Neural-network predictions for known or invented materials:

According to ML-r²SCAN, copper cadmium germanium sulfide (Pmn21, no. 31) has an average electron effective mass of 0.159 m_0.

At the ML-r2SCAN+U level, CuNiMo2O6F4 (P-1, no. 2) shows an average electron effective mass of 14.1 m_0.

At the ML-r2SCAN+U level, La4Ce2Te5As6O30 (Pmmn) shows an average electron effective mass of 2.48 m_0.

According to ML-r2SCAN, without spin-orbit coupling, over all directions, MgCuAlBS4 (Pc, no. 7) has an average electron effective mass of 0.92 m_0.

At the ML-r²SCAN level, lithium triniobate (C2/c, no. 15) shows an average electron effective mass of 1.81 m_0.

According to ML-r²SCAN, double perovskite LiSr2ReO6 (I4/m, no. 87) has an average electron effective mass of 1.24 m_0.

At the ML-r²SCAN level, BiAlV2O8 (P-3m1, no. 164) shows an average electron effective mass of 2.61 m_0.

At the ML-r2SCAN+rVV10 level, Fr8Cs4Ag6Sb3P3 (C2/c, no. 15) shows an average electron effective mass of 0.37 m_0.